Neural-network predictions for known or invented materials:

| Compound | Symmetry | Theory | Result |
|---|---|---|---|
| Pd4Zn8In (110) surface | Pmm2 | an ML model of the study of adsorption in HSE06 (starting from r2SCAN's structures) | OH adsorption energy (HSE06) -0.23 eV |
| Hf3GeSi5 (001) surface | C2 | an ML model of the study of adsorption in HSE06 (starting from r2SCAN's structures) | H2O adsorption energy (HSE06) -0.85 eV |